# Predictions of a model fitted to DFT for known or invented materials (not calculations)

Cs6 Pb1 S4 in P6_3mc by ML-r2SCAN -> electron band mass 1.3 m_0